Approximate values: calculated results with some random noise added.

At the approximate DFT (r2SCAN) level, the segregation energy (from the interior of Si) for Si0.5Ge0.5 on (110) Si with Sn substitution for either Ge or Si at the interface (incorporated dose: 1.19x10^14 at/cm2) (remark: the alloy is an ordered stand-in) is 0.02 eV.
With exchange and correlation described by approximate DFT (r2SCAN), the segregation energy (from the interior of Si0.75Ge0.25) for Li in an interfacial interstitial site of the Si0.75Ge0.25/Si(001) heterostructure (incorporated dose: 1.69x10^14 at/cm2) (remark: the alloy is an ordered stand-in) is 0.0 eV.
For the segregation energy (from the interior of GaSb) for substitutional P on the Sb site at the InAs/GaSb(001) interface (incorporated dose: 1.33x10^14 at/cm2), the approximate hybrid DFT (HSE06) value is about -0.20 eV.
We consider Cl in an interfacial interstitial site of the Ge-on-Si(110) heterostructure (incorporated dose: 1.59x10^14 at/cm2) (remark: another sort of site lies lower), for which the approximate DFT (r2SCAN) segregation energy (from the interior of Ge) is about 0.0 eV.
The segregation energy (from the interior of In0.5Ga0.5P) that approximate hybrid DFT (HSE06) assigns to a substitutional B impurity (Ga or In site) at the In0.5Ga0.5P/GaAs(001) interface (incorporated dose: 1.56x10^14 at/cm2) is about -0.05 eV.
For the segregation energy (from the interior of Si) for Te in place of Ge or Si at the interface of Ge on Si(001) (1.69×10¹⁴ per cm²), the approximate DFT (r2SCAN) value is -0.10 eV.
Checked the approximate DFT (r2SCAN) segregation energy (from the interior of Si) for GaP on Si(001) with S incorporated on Si sites at the interface (incorporated dose: 1.69x10^14 at/cm2) and got -0.27 eV.
The predicted segregation energy (from the interior of Si) for Si0.5Ge0.5 on (110) Si with Pb substitution for either Ge or Si at the interface (incorporated dose: 1.19x10^14 at/cm2) (remark: the alloy is an ordered stand-in), using approximate hybrid DFT (HSE06), is 0.08 eV.
In the case of a substitutional In impurity (Al or Ga site) at the Al0.25Ga0.75N/GaN(0001) interface (incorporated dose: 2.85x10^14 at/cm2), the segregation energy (from the interior of GaN) from approximate DFT (r2SCAN) is -0.09 eV.
Density functional theory with approximate DFT (r2SCAN) puts the segregation energy (from the interior of Ge) for an interfacial Te_Ge or Te_Si defect in the Ge/Si(001) heterostructure (incorporated dose: 0.84x10^14 at/cm2) at -0.24 eV.
The approximate hybrid DFT (HSE06) segregation energy (from the interior of Ge) for GaAs on Ge(110) with Zn incorporated on Ge sites at the interface (incorporated dose: 1.46x10^14 at/cm2) is about -0.2 eV.
Approximate DFT (r2SCAN) segregation energy (from the interior of Si0.25Ge0.75) for P_Ge or P_Si at the Ge/Si0.25Ge0.75(001) heterointerface (incorporated dose: 1.59x10^14 at/cm2) (remark: the alloy is an ordered stand-in): about 0.0 eV.
The entry for substitutional Bi on the N site at the In0.25Ga0.75N/GaN(0001) interface (incorporated dose: 0.95x10^14 at/cm2) records the approximate DFT (r2SCAN) segregation energy (from the interior of GaN) as -0.98 eV.
Approximate hybrid DFT (HSE06) predicts the segregation energy (from the interior of Si0.5Ge0.5) for the Si0.5Ge0.5/Ge(001) heterojunction with an interfacial Ge or Si atom replaced by Ga (incorporated dose: 1.55x10^14 at/cm2) (remark: the alloy is an ordered stand-in) to be about -0.2 eV.
